Predictions of a model fitted to DFT for materials that may not exist.

formula	space group	system	theory	off-diagonal contribution to lattice thermal conductivity in percent
F10 Ni3 Sr2	C2/m, monoclinic	evaluated at temperature T = 300 K	ML-r2SCAN+U	42
C12H8CuIN4	P-1, triclinic	evaluated at temperature T = 300 K	ML-r2SCAN+rVV10	18
Cu1 O1 Sb1 Se2 Sr1	P21/m, monoclinic	evaluated at temperature T = 300 K	ML-DFT (r2SCAN)	24
Au2 O4 Sr1	I41/a, tetragonal	evaluated at temperature T = 300 K	ML-DFT (r2SCAN)	2
As4 Br1 K1 O6	P6/mmm, hexagonal	evaluated at temperature T = 300 K	ML-r2SCAN+rVV10	9
Fe1 N2 Na3	Ibam, orthorhombic	evaluated at temperature T = 300 K	ML-DFT (r2SCAN)	6
Pd2 S3 Se1	C2/m, monoclinic	evaluated at temperature T = 300 K	ML-r2SCAN+rVV10	1
diindium pentatelluride (In2Te5)	Cmc21, orthorhombic	evaluated at temperature T = 300 K	ML-r2SCAN+rVV10	5
CaY2Al2Sn3O12	Cc	at 300 K	ML-DFT (r2SCAN)	19
K3 O4 Ta1	C2/c, monoclinic	evaluated at temperature T = 300 K	ML-DFT (r2SCAN)	34
Cu2 S7 Th3	P21/c, monoclinic	evaluated at temperature T = 300 K	ML-DFT (r2SCAN)	21
SmGdSn2O7	Pnma	at 300 K	ML-DFT (r2SCAN)	18
Ag6 F21 Fe1 Hf3	Cc, monoclinic	evaluated at temperature T = 300 K	ML-DFT (r2SCAN)	57
Al2 Cu1 Ge6 Mn3 S12	P4/mmm, tetragonal	evaluated at temperature T = 300 K	ML-r2SCAN+rVV10	11
Ca3 Li2 O10 Si3	C2/c, monoclinic	evaluated at temperature T = 300 K	ML-DFT (r2SCAN)	22
F2 Mn1 O3 Se1 Sr1	P63/m, hexagonal	evaluated at temperature T = 300 K	ML-r2SCAN+U	39
Cr1 Ge1 O6 Zn1	P42nm, tetragonal	evaluated at temperature T = 300 K	ML-r2SCAN+U	12
Mo1 O18 Rb2 Si2 Sr9	P-1, triclinic	evaluated at temperature T = 300 K	ML-DFT (r2SCAN)	33
Ga1 In3 P4	P-43m, cubic	evaluated at temperature T = 300 K	ML-DFT (r2SCAN)	0
Ac15Al3In2N10O15	P21	at 300 K	ML-DFT (r2SCAN)	27
Mg2SeS	Pmmn	at 300 K	ML-DFT (r2SCAN)	5
Co1 F7 Na3	Cm, monoclinic	evaluated at temperature T = 300 K	ML-r2SCAN+U	28
S4 Se2 Si3	Ibam, orthorhombic	evaluated at temperature T = 300 K	ML-r2SCAN+rVV10	5
Al2 As3 O18 P3	I4/mmm, tetragonal	evaluated at temperature T = 300 K	ML-DFT (r2SCAN)	14